formula  space group  method  ρλ along the most favorable axis [×10⁻¹⁶ Ω m²]
MoPd12Pt2W4  Cmmm  ML-r2SCAN  11
Sr2Mg4GaCo10Ge9  #115  ML-r2SCAN  20
HoSc2In3NiPd3  #139  ML-r2SCAN  11
Sc2InGa  Pmma  ML-r2SCAN  20
ScLu2RuB  #123  ML-r2SCAN  16
OGa2In  #51  ML-r2SCAN  12
Fe2PdS4  #74  ML-r2SCAN+rVV10  34
Hf6MoNi  #139  ML-r2SCAN  12